1. Li2SrGeO4 (I-42m), (001) surface, from the bulk band edges: ML-r²SCAN ionization energy 5.01 eV
2. tetragonal CoLa₂O₄ (I4/mmm), (001) face, from the bulk band edges: ML-HSE06 ionization energy 4.09 eV
3. tetragonal CdLaSbO (P4/nmm), (001) face, from the bulk band edges: ML-r²SCAN ionization energy 4.42 eV
4. rhombohedral TiBa₄O₆ (R3̄c), (112̄0) face, from the bulk band edges: ML-HSE06 ionization energy 3.91 eV
5. tetragonal PaBaRbO₄ (I4mm), (110) face, from the bulk band edges: ML-r²SCAN ionization energy 4.85 eV
6. monoclinic LiZnSiO₄H (P2₁), (101) face, from the bulk band edges: ML-r²SCAN ionization energy 7.05 eV
7. KLi3PbO4 (P-1), (010) surface, from the bulk band edges: ML-HSE06 ionization energy 5.36 eV
8. monoclinic SrBa₅O₆ (C2/m), (131) face, from the bulk band edges: ML-r²SCAN ionization energy 3.31 eV
9. tetragonal Al₂Si₂O₇ (P4₃2₁2), (205) face, from the bulk band edges: ML-r2SCAN+U ionization energy 8.56 eV
10. orthorhombic VBO₄ (C222₁), (110) face, from the bulk band edges: ML-r²SCAN ionization energy 9.19 eV
11. monoclinic InZnVBa₅O₁₀ (P2₁), (010) face, from the bulk band edges: ML-r²SCAN ionization energy 3.54 eV
12. trigonal Mo₂V₂Hf₂PuLi₂O₁₉ (P3m1), (0001) face, from the bulk band edges: ML-r2SCAN+U+rVV10 ionization energy 8.39 eV